La₂NiO₃F₂(023) (Cccm) (from the bulk band edges) was studied in ML-HSE06, where its ionization potential (IP) equals 5.83 eV. amorphous As66Nb18Ge11Ta5 oxide was studied in ML-r2SCAN (remark: a learned potential made the glass), where its total dielectric constant (electronic + ionic) equals 11.2. Within ML-r²SCAN+rVV10, the (10-10) surface of CsCoO3 (P63/mmc) is found to have an ionization potential (IP) of 3.85 eV. Within ML-r2SCAN, Ta₂Pd₆Pt (C2/m) is found to have a bulk resistivity at room temperature of 30.2 μΩ cm. Within ML-r²SCAN+rVV10, Al₆Ge₅(112̄0) on an As₂Se₃(010) substrate (remark: this method failed a lab check) is found to have a work of separation of 0.92 J/m^2. BP(110) covered by Au(001) was studied in ML-r²SCAN+rVV10 with HSE06 band edges, where its electron injection barrier equals 1.29 eV. Within ML-r2SCAN, NaGaSi (F4̄3m) is found to have a shear modulus of 37.6 GPa. Ca₃La₂Sn₃ (P6₃/mcm) was studied in ML-r2SCAN, where its bulk modulus B0 equals 41.1 GPa. Within ML-r²SCAN+rVV10, Al(100) on a Sb₂S₃(100) substrate (remark: this method failed a lab check) is found to have a work of separation of 0.75 J/m^2. Within ML-HSE06 + SOC, the AlAs₁₋ₓSbₓ (x = 0.875)/AlₓGa₁₋ₓSb (x = 0.9375) heterojunction on InAs(001) (remark: this method failed a lab check) is found to have a band offset VBM(first layer) − VBM(second layer) of -0.12 eV. amorphous Ta75Ti19Si6 oxide was studied in ML-r²SCAN+rVV10 (remark: a learned potential made the glass), where its energy of formation ΔEf equals -3.07 eV per atom. CuCo₂(SiO₄)₂ (P1̄) was studied in ML-HSE06, where its ε∞ equals 3.46. Mg₂Si(111) on a Cu(100) substrate, lattice match 2 was studied in ML-r²SCAN+rVV10 (remark: this method failed a lab check), where its work of separation equals 1.86 J/m^2. Within ML-r²SCAN+U, CoGa2FeS8 (Cmmm) is found to have a heat of formation of -0.43 eV per atom. Within ML-r2SCAN, Mn₂PtSi (I4̄m2) is found to have an unscreened plasma frequency of 2.79 eV. Within ML-r2SCAN, cobalt orthosilicate (Fddd) is found to have an ε(0) of 10.1. Within ML-r2SCAN, Fr₆Te₂S (Pnma) is found to have an isotope-pure κph at room temperature, averaged over directions (BTE, r2SCAN) of 0.274 W/mK. Within ML-r2SCAN, crystalline TaWN2 on amorphous HfO2 (remark: a learned potential made the glass) is found to have a work of adhesion Wad for rigid separation of 1.36 J/m^2. Si with an a-Al₀.₅Si₀.₅N₁.₁₇ overlayer was studied in ML-r²SCAN with hybrid band edges (remark: a learned potential made the glass; this method failed a lab check), where its electron injection barrier equals 1.26 eV. The Ag–Pt exchange defect in Pt₂Ag₅ (C2/m) (charge: 0) was studied in ML-r2SCAN, where its site-exchange energy for two neighboring atoms equals -0.08 eV. Within ML-HSE06, Np_K in RbK₄Np₃O₁₂ (Im3̄m) (remark: further charges may be stable) is found to have a trap level Et − Ev (+1/0) of 2.73 eV. Within ML-r2SCAN, MnZnSi₂(100) (P2₁) is found to have a surface energy σ of 1.26 J/m^2. Within ML-r2SCAN, Al0.5La0.38B0.12O0.37N0.75 glass (remark: a learned potential made the glass) is found to have a total dielectric constant (electronic + ionic) of 17.9. CsAgGa2Cl8 (P-3) was studied in ML-r²SCAN+rVV10, where its electron effective mass m* equals 0.49 m₀. Ba₂Ca₃O₅ (P2₁/m) was studied in ML-r²SCAN+U, where its ε∞ equals 3.77. Sr₂Mg₃ (Fdd2) was studied in ML-r2SCAN, where its shear modulus equals 10.0 GPa. Within ML-r²SCAN+rVV10, Rb₆TlTc₃Cl₁₈F₃ (I4mm) is found to have an electron effective mass m* of 13.5 m₀. a-W₀.₈₈Zr₀.₀₅In₀.₀₅Pd₀.₀₂ was studied in ML-r2SCAN (remark: a learned potential made the glass), where its dens. equals 16.59 g cm⁻³. Ni₂In₃ deposited on O-terminated diamond(001) was studied in ML-r²SCAN with HSE06 band edges (remark: this method failed a lab check), where its electron injection barrier equals 3.38 eV. CaZr₂N₃ (Immm) was studied in ML-r2SCAN, where its unscreened plasma frequency equals 3.91 eV. Si_Al in aluminum nitride (P6₃mc) (growth conditions giving the lowest defect formation energy) was studied in ML-r²SCAN with HSE06 band edges (remark: further charges may be stable), where its formation energy (EF = Eg/2) equals -0.46 eV. Within ML-DD-RSH-CAM, V_Sn in Sn₃GeTe₄ (R3m) (remark: further charges may be stable) is found to have a trap level Et − Ev (0/−1) of 0.00 eV.